README: all listed values are machine-learned estimates of what the stated method would give and should not be cited as calculations or measurements. Some random noise has been added.

ML-estimated HSE06 binding energy (positive if they attract) (between neutral defects) for the nitrogen-palladium pair (NGe–PdGe) in zinc blende Si0.5Ge0.5 (long-range-ordered alloy): 1.5 eV.
In ML-estimated r2SCAN, the bulk-to-interface segregation energy associated with Ti (hcp) on SiGe(001) with interstitial S at the interface (remark: an idealized interface) is about -2.9 eV.
For reference, the ML-estimated HSE06 overall cluster binding energy (all species neutral, positive when more stable than the fully separated parts) for a dopant-vacancy complex of composition STe3V in diamond cubic elemental silicon (No. 227) is 11.11 eV.
The binding energy of the complex (neutral pair from neutral constituents, energy released on pairing) for a defect pair of N in an interstitial position and an Y substitutional on Hf in ordered Hf₀.₅Zr₀.₅O₂ (#7, chemically ordered alloy), according to ML-estimated HSE06, is about 1.4 eV.
Property: total binding energy; system: a cluster of two C and two Sn substituted next to a vacancy in silicon (Si) (remark: all defects neutral); ML-estimated HSE06 value: 2.7 eV.
For an interstitial Au atom bound to a cluster of four Se substituted next to a vacancy in diamond-cubic Ge (Fd-3m) (remark: all defects neutral), the ML-estimated HSE06 interstitial trapping energy is 2.1 eV.
The relaxed separation work (lower of the values for leaving the impurity on the film or on the substrate) for the Ag(111)/YB₆(111) boundary decorated with C impurities at 4.6e14 cm⁻² (remark: not checked against measurements), according to ML-estimated r2SCAN, is 1.3 J/m2.
In the ML-estimated HSE06 description of the Mo interstitial complexed with the Mo interstitial in rutile titanium dioxide, the pairing energy (neutral defects, energy cost of separating the pair) is 0.92 eV.
The ML-estimated r2SCAN data give the segregation energy for the C_Si substitutional defect at the interface that Si(001) forms with Sc₀.₆La₀.₄O₁.₅ (remark: an idealized interface; a learned potential made the glass) as -0.6 eV.
System: Pt(001) deposited over 4.7e14 Zr atoms per square centimetre on IrO₂(100) (remark: not checked against measurements); functional: ML-estimated r2SCAN; relaxed interfacial work of separation: 1.5 J/m2.
Using ML-estimated HSE06, we find that the pair binding energy (neutral pair from neutral constituents, positive means attraction) for the Hf(La)–In(La) complex in hexagonal La2O3 is 0.4 eV.
Going by ML-estimated HSE06, the binding energy of the complex for neutral defects (positive = bound) for the $\mathrm{O_{i}}$-$\mathrm{Ba_{Ge}}$ associate in zinc-blende Si$_{0.5}$Ge$_{0.5}$ (F$\bar{4}$3m, cubic, an ordered alloy) should be 1.96 eV.
We report the ML-estimated r2SCAN bulk-to-interface transfer energy (dopant energy at the best interface site minus that in the semiconductor) for Ga at a site normally held by Si at the Si(111) face beneath a layer of WGe₂ (remark: an idealized interface) as about -0.72 eV.
We report the ML-estimated HSE06 complex binding energy (energy released on pairing) for neutral defects for the Ga-Al pair (Ga_Si–Al_Si) in diamond cubic Si (Fd-3m, No. 227) as 0.1 eV.
For a single Nb interstitial at the plane of contact between Re (hcp) and Si(110) (remark: an idealized interface), we find the ML-estimated r2SCAN dopant segregation energy to be -2.43 eV.
The ML-estimated r2SCAN value of the dopant segregation energy (positive if the dopant prefers the semiconductor interior to every interface site) for PtSn₂ on Si(001) with one Ta atom in an interstitial position at the interface (remark: an idealized interface) is -1.74 eV.
Based on ML-estimated r2SCAN, the segregation energy (dopant energy at the best interface site minus that inside the semiconductor) for a substitutional B atom at the interface between TaGe₂ and Ge(111) (remark: an idealized interface) is estimated at -0.1 eV.
Method: ML-estimated r2SCAN; property: interface segregation energy; structure: Na at an interstitial site where TiAl meets Ge(111) (remark: an idealized interface); value: about -1.0 eV.
